Read every value below as a machine-learned estimate of what the stated method would give, not as a calculation or measurement. Some random noise has been added.

We consider Ir(111) on corundum-type Al2O3(01-12) with 3.1e14 O atoms per square centimetre trapped beneath the film (remark: not checked against measurements), for which the ML-predicted r2SCAN work of separation (relaxed, with the impurity staying on whichever surface gives the lower energy) is 0.7 J/m².
If you need the total cluster binding energy for the vacancy-dopant cluster GaInV in germanium (remark: all defects neutral), ML-predicted HSE06 gives 1.9 eV.
Method: ML-predicted r2SCAN; property: relaxed adhesion energy (work per area to split the interface, minimized over which surface keeps the impurity); structure: Pd(111) on anti-CdI2-type Ta2C(01-12) with 13.3 atoms/nm² of H trapped beneath the film (remark: not checked against measurements); value: 3.2 J/m2.
For the defect-pair binding energy (all species neutral, positive for attraction) for ZnO (P63mc) containing one H atom in an interstitial position and Sr substituting for Zn as nearest neighbours, the ML-predicted HSE06 value is 0.7 eV.
Going by ML-predicted r2SCAN, the energy of segregation (dopant at the optimal interface site minus dopant in the semiconductor) for one In atom in place of a host Si atom at the plane of contact between ZrGe and Si(111) (remark: an idealized interface) should be -1.22 eV.
Using ML-predicted HSE06, we find that the neutral-pair binding energy for the 1NN complex of an interstitial Al atom with Fe substituting for Ge in SiGe (F-43m) is 2.72 eV.
ML-predicted r2SCAN puts the segregation energy for an interface between VN (rock salt) and Si(111) containing the As-on-Si substitution (remark: an idealized interface) at -0.6 eV.
For the complex formed when interstitial Nb joins a cluster of one B substituted next to a vacancy in silicon, the incremental binding energy (separate cluster and interstitial minus the combined complex, all neutral) at the ML-predicted HSE06 level of theory is 3.8 eV.
For the Rh(001)/bixbyite-type In2O3(110) interface after the addition of O at 0.26 monolayer coverage (remark: not checked against measurements), the ML-predicted r2SCAN work of adhesion (energy per area to part the interface into relaxed surfaces, leaving the impurity where the energy is lower) is about 1.1 J/m².
Applied to H substituting for N as a nearest neighbour of the Ti-on-B substitution in cubic BN, ML-predicted HSE06 gives the defect-pair binding energy (all species neutral, positive for attraction) as about 4.55 eV.
Entry for Sc at an interstitial site at the Si(110) face beneath a layer of Ir2Si (remark: an idealized interface): ML-predicted r2SCAN segregation energy (negative when the best interface site is more stable than a site inside the semiconductor) = -2.4 eV.
With ML-predicted HSE06, the pair binding energy (neutral charge states, negative if unbound) for an interstitial vanadium atom and Mo at an interstitial site on neighbouring sites in ZnS (F-43m) is 3.0 eV.
The table lists the ML-predicted HSE06 pair binding strength (energy by which the neutral pair lies below its separate neutral constituents) for the Ga monovacancy immediately neighbouring Se substituting for As in InGaAs2 as 1.5 eV.
